Estimated by a model fitted to DFT

We ran ML-predicted r²SCAN+rVV10 on Co(0001) [P63/mmc]/ZrMo2(111) [Fd-3m] and found that its work of separation is 4.76 J/m².
When Pm-3m ErMg(110) on R-3m KLaO2(10-14) is calculated with ML-predicted r²SCAN+rVV10 (remark: this method failed a lab check: work of separation), the work of separation is 0.93 J/m².